AgSbSe (Pnma), Al on Ag's site / ML-r2SCAN+rVV10 with HSE06 band edges (remark: further charges may be stable) / transition level above valence band (+1/0): 0.34 eV
Al₂MgGeP₄ (No. 82), V_{P} / ML-DD-RSH-CAM (remark: further charges may be stable) / transition level above valence band (+1/0): 1.25 eV
SrMgAs3O2N5 (R-3), Y on Sr's site / ML-r2SCAN with HSE06 band edges (remark: further charges may be stable) / transition level above valence band (+1/0): 3.35 eV
VMgBiO₅ (No. 14), F_{O} / ML-hybrid DFT (HSE06) (remark: further charges may be stable) / transition level above valence band (+1/0): 2.93 eV
HfBa₃F₁₀ (No. 63), O_{F} / ML-r2SCAN with HSE06 band edges (remark: further charges may be stable) / transition level above valence band (+1/0): 2.10 eV
BeMgTe₂ (No. 122), I_{Te} / ML-r2SCAN+rVV10 with HSE06 band edges (remark: further charges may be stable) / transition level above valence band (+1/0): 2.70 eV
ordered In₀.₁₂₅Ga₀.₈₇₅As (No. 216), Si_{Ga} / ML-DD-RSH-CAM (remark: further charges may be stable) / transition level above valence band (+1/0): 1.18 eV
InAl4P5 (Imm2), Cr on In's site / ML-hybrid DFT (HSE06) (remark: further charges may be stable) / transition level above valence band (+1/0): 0.36 eV